SiTaOxNy glass (Si:Ta = 82:18, O:N = 65:35) by ML-HSE06 hybrid DFT (remark: a learned potential made the glass) -> predicted bandgap energy with band tails included 3.32 eV
cubic PdNiAl6CaLi2 (F-43m, #216) by ML-r2SCAN meta-GGA -> ρ(300 K) 17.3 μΩ·cm
hexagonal La2SrGe6 (P6/mmm, #191) by ML-r2SCAN meta-GGA -> predicted energy gap 0.00 eV
OsPS (P21/c) by ML-r2SCAN meta-GGA -> r2SCAN-calculated ε_inf 15.3
CaSn2VO7 (C2) by ML-HSE06 hybrid DFT -> clamped-ion dielectric permittivity ε(∞) 4.11
cubic CuNi7Si16 (Fm-3m, #225) by ML-r2SCAN meta-GGA -> plasma frequency 5.68 eV
trigonal InRaIO6 (P312, #149) by ML-r2SCAN meta-GGA -> hole eff. mass 6.1 m0
monoclinic In2Sr8Ge (C2/m, #12) by ML-r2SCAN, quasi-harmonic to first order -> r²SCAN orientation-averaged coefficient of linear thermal expansion at room temperature 18.2 10⁻⁶/K
Zr(SeO3)2 (R-3) by ML-r2SCAN meta-GGA -> r2SCAN-calculated ε_inf 3.45
trigonal GaAcTeO6 (P-31c, #163) by ML-r2SCAN meta-GGA -> electron band mass 0.45 m0
Be3Sn/HfSiO4 by ML-r2SCAN meta-GGA (remark: a learned potential made the glass) -> unrelaxed work of separation 1.42 J/m2
monoclinic C5H5CuN6O (P2_1/c, #14) by ML-r2SCAN+rVV10 -> predicted energy gap 1.07 eV
triclinic HfIn2Ge4Se9 (P-1, #2) by ML-r2SCAN+rVV10 -> modulus of elasticity in shear 18.5 GPa
InSiSe3 (R-3) by ML-r2SCAN+rVV10 -> E_f -0.60 eV atom⁻¹
P-3m1 MgI2(0001)/P31c Si3N4(10-10) by ML-r2SCAN+rVV10 with HSE06 band edges -> valence-band edge of MgI2 above that of Si3N4 -0.69 eV
monoclinic MoSO6 (C2/m, #12), vacant oxygen site (VO), under the most favorable growth conditions for the defect by ML-r2SCAN with HSE06 band edges (remark: further charges may be stable) -> midgap formation energy -0.04 eV